ML-r2SCAN+rVV10 with HSE06 band edges predicts that TiAl(101)/LiGaO₂(100) (β-NaFeO2 type) has a Schottky barrier height for electrons of 0.92 eV.